Surrogate-model predictions for known or invented materials (not calculations).

When IrSn15Cu15TiK21Cs7 (space group R-3m) is calculated with ML-DFT (r2SCAN), the conduction-band effective mass is 0.86 m_0.
We ran ML-DFT (r2SCAN) on the (10-1) surface of Sr10V5CoRh2 (space group P21/m) and found that its surface formation energy is 0.43 J/m^2.
When tin on the calcium site in SnCa2S4 (space group P-1) is calculated with ML-r2SCAN with HSE06 band edges (remark: further charges may be stable), the ε(0/+) − E_v is 1.11 eV.
When Mg2ZnAsN (space group P21/m) is calculated with ML-DFT (r2SCAN) (remark: without LO-TO splitting), the ω_max(Γ) is 606 cm^-1.